# A fitted model's guesses

- RuMnAs2(120) surface (space group Pmn21): ML-DFT-r2SCAN surface energy 1.1 J/m²
- TiN (100)/MoSSe monolayer (S side down) junction: ML-r2SCAN+rVV10 with HSE06 band edges (remark: this method failed a lab check) electron barrier 0.1 eV
- non-crystalline Al2O3-SiO2-HfO2-ZrO2 (29.2 mol% SiO2, 14.6 mol% HfO2 and 10.2 mol% ZrO2, balance Al2O3): ML-r2SCAN+rVV10 (remark: a learned potential made the glass) Young's modulus 132 GPa
- Ag2MnSiSe4 (space group Pmn21): ML-r2SCAN+rVV10 bulk modulus 53 GPa
- In2BaTe4 (space group C2): ML-r2SCAN+rVV10 shear modulus 12 GPa
- Nb3Th3Y2C6 (space group I4mm): ML-r2SCAN, quasi-harmonic to first order mean linear thermal expansion at 300 K by r2SCAN 6 10⁻⁶/K
- Re4W3Zr4NaO27(110) surface (space group Pmc21): ML-DFT-r2SCAN work function 5.0 eV
- WS2 monolayer with an amorphous Hf0.9Al0.1O1.95 overlayer: ML-r2SCAN with hybrid band edges (remark: a learned potential made the glass; this method failed a lab check) electron barrier 1.9 eV